Output of a DFT surrogate for materials that may not exist (not calculations).

ML-r²SCAN gives CaAgP (Pnma) (at 300 K) an isotope-pure lattice thermal conductivity (LTC) of 1.7 W/(m·K).
ML-r2SCAN+rVV10 with HSE06 band edges predicts that a Zn vacancy defect (VZn) in Cu$_2$ZnGeTe$_3$Se (P2$_1$/m) (in the growth that favours it most) (remark: further charges may be stable) has a formation energy with the Fermi level at midgap of 0.6 eV.
ML-r2SCAN with HSE06 band edges gives Mg replacing Ga (MgGa) in Ga$_6$Al$_4$O$_{15}$ (C2/m) (remark: further charges may be stable) a (0/-) defect level above the top of the valence band of 1.5 eV.
ML-r²SCAN gives a-SiAlO$_x$N$_y$ (Si:Al = 72:28, O:N = 62:38) (remark: a learned potential made the glass) an energy of formation per atom of -2.2 eV per atom.